BaHfN2 (P63/mmc) by ML-r2SCAN meta-GGA -> electron Frohlich coupling 0.97
Hg3 Mg16 Se40 Zn21 (No. 164) by ML-r2SCAN meta-GGA -> electron Frohlich coupling 0.72